Estimates, from a fitted model

# ML-estimated elastic constant c12 [gigapascals]; ML-estimated Debye temperature [K]
TaGa 122 326
S₃In 16.2 220
Mn₂.₄₃Fe₀.₄₇Ba₀.₀₁₂Ca₀.₁₀₈Al₁.₉₈Si₃O₁₂ 110 724
Mo₃Sb₄.₈Te₂.₂ 70 281
Ti₃Sc₂Ge₃O₁₂ 97 476
Pt₀.₉₁Au₀.₀₉ 216 235
Ba₂LiPd₂Cl₉ 20.5 180
BiAsS₄ [I4̄] 10.8 192
CeSi₃ 53 413
Ti0.02Nb0.98 132 270
Pt₂Se 141 219
Ce₀.₉₆Pr₀.₀₄Te₂ 43.1 201
SmAg₇.₅Te₄.₅ 44.0 157
Hf₀.₉₂Y₀.₀₈O₁.₉₀₉ 149 459
Al₀.₉₃₂Sn₀.₀₆₈ 52 402
Li₄Bi₂WO₈ 43.2 315
ZrB₁.₁₇F₀.₈ 103 592
TlAg₃F₆ 54 161
K₂AgBiCl₆ 21.3 169
Ta₃Sb₇ 56 305
Sb₁₂SnO₂₀ [I23] 17.9 275
Rb3Li3Zn2GeSe7 13.5 209
NdTeF 52 265
Y₂Mn₃Si₆O₁₈ 82 550